ML-r2SCAN meta-GGA gives the Cr-Mo-Sn compound CrMoSn [#156] a bulk resistivity times mean free path along the axis where the product is largest of 70 ×10⁻¹⁶ Ω m².
ML-r2SCAN meta-GGA gives the Mg-Rh-Pd compound Mg4RhPd3 [#123] a bulk resistivity times mean free path along the axis where the product is largest of 16.7 ×10⁻¹⁶ Ω m².